These calculated values have been blurred a little, so none is exact

Task: estimate the approximate HSE06 hybrid DFT result for the N<sub>i</sub>-N<sub>i</sub> associate in monoclinic hafnium dioxide (space group P2<sub>1</sub>/c) (remark: N_i–N_i(+6) may not be converged; N_i can rearrange into a lower defect).
Answer: pair binding energy for N<sub>i</sub> (q = +3) + N<sub>i</sub> (q = +3) -> (N<sub>i</sub>-N<sub>i</sub>) (q = +6) (isolated defects minus complex) -0.83 eV